At the ML-r2SCAN+rVV10 level, Ag(111)/1L-ZrNCl shows a work of adhesion W_adh for rigid separation of 0.42 J/m².

According to an ML model of a dielectric-dependent hybrid + spin-orbit coupling, NaSbO3/CaTiO3 on SrTiO3(001) (remark: this method failed a lab check) has a valence band offset E_v(NaSbO3) − E_v(CaTiO3) of -0.93 eV.

At the ML-r2SCAN+rVV10 level, C2H8ClN5O in P-1, no. 2 shows an electron effective mass m* of 4.9 m_0.

At the ML-r2SCAN level, SrPbTeO6 in P312, no. 149 shows a r2SCAN-BTE orientationally averaged lattice thermal conductivity at 300 K in the isotopically pure limit of 5.4 W/m-K.